Estimates, from a fitted model

compound | ML-estimated E_g [eV]
Cd₀.₉HgS₀.₁O₂ 2.4
Cu₃PTe₃Se 0.75
K2CdGeSeS3 3.0
Ba₀.₁₈Sr₂.₈₂SnO 0.59
FeCa₃S₄Br 1.6
CuAsPbO₁.₈Se₁.₂ 1.5
HfBS7PPb 2.5
Ag₃Lu₂CsSe₅ 1.8
PbSe₀.₄Sb₁.₆Te₄ 0.36
Nb₂NaAsS₁₀ 1.8
In₀.₄₁Ga₀.₅₉AgTe₂ 1.1
AlIn2GaAs4 1.2
Sc₂SnO₃F₂ 3.6
Ho5Si3ClO12 6.3
Zn₃TmAs₃ 0.63
Hg3S4PBr 2.6
Cd₀.₈₁Mn₀.₁₉S 2.6
Pr₃WO₆Cl₂.₉₇Br₀.₀₃ 3.5
Sr2V3S4.7P0.3O18 (Pnma) 2.4
LiRh₀.₉Pt₀.₁F₆ 1.4
CsGa2H7 5.9
SmH₄I₃O₁₁ 4.1
Mg₃Sb₁.₈Ge₀.₂ 0.8
HgCuS₂ 0.9